Calculated results with some random noise added

At the approximate DFT-HSE06 level, Cl on O's site next to Ga on Zr's site in monoclinic ZrO2 in P21/c shows a (0/2−) level relative to the valence band maximum of 5.48 eV.
According to approximate DFT-HSE06, F on O's site next to Zr on Sc's site in cubic Sc2O3 in Ia-3 has a (2+/+) level relative to the valence band maximum of 5.09 eV.
According to approximate DFT-HSE06, F on O's site next to Y on Ti's site in anatase TiO2 in I41/amd has a (+/0) level relative to the valence band maximum of 0.84 eV.
According to approximate DFT-HSE06, C on O's site next to N on O's site in beta-Ga2O3 in C2/m (remark: C_O–N_O(+4) may not be converged; the host may rearrange around C_O–N_O(+4)) has a (4+/3+) level relative to the valence band maximum of 0.14 eV.
At the approximate DFT-HSE06 level, Ga on Si's site next to Zr on Si's site in alpha-quartz SiO2 in P3221 (remark: the host may rearrange around Ga_Si–Zr_Si(+1)) shows a (+/0) level relative to the valence band maximum of -0.14 eV.
According to approximate DFT-HSE06, substitutional chlorine on the carbon site (Cl_C) in 3C-SiC has a (2+/+) level relative to the valence band maximum of 1.68 eV.
According to approximate DFT-HSE06, the complex formed by substitutional fluorine on the oxygen site and an oxygen vacancy (F_O–V_O) in Si2N2O in Cmc2_1, no. 36 has a (+/−) level relative to the valence band maximum of 3.85 eV.
At the approximate DFT-HSE06 level, the complex formed by substitutional tungsten on the indium site and interstitial hydrogen (W_In–H_i) in InGaZnO4 in P2/m, no. 10 (compositionally ordered alloy) (remark: at or just beyond a band edge in HSE06) shows a (2+/+) level relative to the valence band maximum of 2.71 eV.
At the approximate DFT-HSE06 level, As on Te's site next to Cl on Te's site in zinc-blende CdTe in F-43m (remark: the host may rearrange around As_Te–Cl_Te(+2)) shows a (2+/0) level relative to the valence band maximum of -0.26 eV.
According to approximate DFT-HSE06, the complex formed by substitutional gallium on the tin site and substitutional nitrogen on the oxygen site (Ga_Sn–N_O) in α-SnO in P4/nmm, no. 129 has a (0/2−) level relative to the valence band maximum of 0.78 eV.
At the approximate DFT-HSE06 level, the complex formed by substitutional carbon on the phosphorus site and substitutional magnesium on the indium site (C_P–Mg_In) in zinc-blende InP in F-43m, no. 216 shows a (−/2−) level relative to the valence band maximum of 0.34 eV.
According to approximate DFT-HSE06, substitutional yttrium on the hafnium site (Y_Hf) in ferroelectric orthorhombic HfO2 has a (0/−) level relative to the valence band maximum of 0.38 eV.
At the approximate DFT-HSE06 level, the complex formed by substitutional hafnium on the indium site and substitutional tungsten on the indium site (Hf_In–W_In) in c-In2O3 (remark: Hf_In–W_In(+4) may not be converged) shows a (4+/3+) level relative to the valence band maximum of 2.07 eV.
According to approximate DFT-HSE06, the complex formed by substitutional silicon on the aluminum site and an oxygen vacancy (Si_Al–V_O) in α-Al2O3 (remark: Si_Al–v_O can rearrange into a lower defect) has a (3+/2+) level relative to the valence band maximum of 2.82 eV.
At the approximate DFT-HSE06 level, a nitrogen–silicon divacancy (V_N–V_Si) in β-Si3N4 shows a (0/−) level relative to the valence band maximum of 1.47 eV.
At the approximate DFT-HSE06 level, the complex formed by substitutional aluminum on the zirconium site and substitutional silicon on the hafnium site (Al_Zr–Si_Hf) in ordered Hf0.5Zr0.5O2 in Pc, no. 7 (compositionally ordered alloy) (remark: some electrons of Al_Zr–Si_Hf(-2) may be the host's own) shows a (−/2−) level relative to the valence band maximum of 5.29 eV.